Estimates for ideal, clean interfaces

formula, functional, remark, interfacial work of separation [J m⁻²]
cubic PrHg (111)/rhombohedral B13C2 (0001) interface, estimated r²SCAN+rVV10, -, 3.56
hexagonal titanium (10-11)/cubic LuMg (111) interface, estimated r²SCAN+rVV10, -, 2.84
Fm-3m Rh2P(111) on Fm-3m LaMg3(111), estimated r²SCAN+rVV10, -, 3.12
I41/amd Sn(101) on P63/mmc Ti2GaN(0001), estimated r²SCAN+rVV10, -, 3.31
orthorhombic yttrium monosilicide (001)/tetragonal titanium aluminide (110) interface, estimated r²SCAN+rVV10, -, 2.21
P6222 TaGe2(10-11) on Pbcn W2C(010), estimated r²SCAN+rVV10, -, 3.85
cubic aluminum (111)/cubic sodium (100) interface, estimated r²SCAN+rVV10, -, 0.81
Pm-3m NdHg(111) on Fd-3m Si(100), estimated r²SCAN+rVV10, this method failed a lab check: work of separation, 2.53
cubic aluminum (111)/rhombohedral Sr3P2O8 (01-12) interface, estimated r²SCAN+rVV10, this method failed a lab check: work of separation, 0.76
cubic aluminum (111)/tetragonal CuBS2 (101) interface, estimated r²SCAN+rVV10, this method failed a lab check: work of separation, 1.42
tetragonal dinickel boride (211)/cubic actinium (100) interface, estimated r²SCAN+rVV10, -, 3.17
trigonal silicon ditelluride (0001)/rhombohedral antimony (01-15) interface, estimated r²SCAN+rVV10, -, 0.23
cubic thorium (100)/orthorhombic FeAl6 (100) interface, estimated r²SCAN+rVV10, -, 2.69
orthorhombic SRO (100)/cubic ZrW2 (110) interface, estimated r²SCAN+rVV10, -, 4.1
trigonal Co2AlSi2 (0001)/cubic lithium antimonide (100) interface, estimated r²SCAN+rVV10, this method failed a lab check: work of separation, 1.44
orthorhombic magnesium dititanate (110)/tetragonal silver hexafluorotantalate (001) interface, estimated r²SCAN+rVV10, -, 0.76
I4/mcm TlInTe2(110) on I4/mmm BaO2(110), estimated r²SCAN+rVV10, -, 0.4
cubic Mo3Ga (110)/orthorhombic LaRh (010) interface, estimated r²SCAN+rVV10, -, 2.87
cubic HfRu (110)/cubic lead telluride (100) interface, estimated r²SCAN+rVV10, this method failed a lab check: work of separation, 1.84
hexagonal strontium (10-11)/trigonal SrMg2Bi2 (0001) interface, estimated r²SCAN+rVV10, this method failed a lab check: work of separation, 0.91
cubic zirconium nitride (100)/tetragonal NbIr (100) interface, estimated r²SCAN+rVV10, -, 3.4
cubic PdGa (111)/monoclinic CuAl (001) interface, estimated r²SCAN+rVV10, -, 3.04
hafnium (0001) deposited on W5Si3-structured pentatungsten trisilicide (101), estimated r²SCAN+rVV10, "this method has passed no lab check, and failed one on pairs that react", 4.52
hexagonal Nb3S4 (10-10)/rhombohedral alumina (01-12) interface, estimated r²SCAN+rVV10, this method failed a lab check: work of separation, 1.29
orthorhombic scandium monosilicide (010)/cubic YNiBi (110) interface, estimated r²SCAN+rVV10, this method failed a lab check: work of separation, 1.85
P63/mcm Zr5Si3(10-10) on Pnma PrScO3(001), estimated r²SCAN+rVV10, this method failed a lab check: work of separation, 2.44
P-6m2 WC(10-10) on Fdd2 Sr3P4(110), estimated r²SCAN+rVV10, this method failed a lab check: work of separation, 1.88
orthorhombic platinum silicide (101)/orthorhombic dinickel silicide (101) interface, estimated r²SCAN+rVV10, -, 3.57
hexagonal thallium (0001)/cubic silver (100) interface, estimated r²SCAN+rVV10, -, 1.5
orthorhombic LiC (011)/cubic zinc thioaluminate (100) interface, estimated r²SCAN+rVV10, -, 0.42
hexagonal erbium (0001)/hexagonal SrAg5 (11-21) interface, estimated r²SCAN+rVV10, -, 2.29
orthorhombic LaAsTe (001)/tetragonal lanthanum oxyfluoride (001) interface, estimated r²SCAN+rVV10, -, 0.93